# ML estimates

Task: estimate the ML-r²SCAN result for HfMn9Ti2 [R-3m, rhombohedral].
Answer: enthalpy of formation -0.05 eV per atom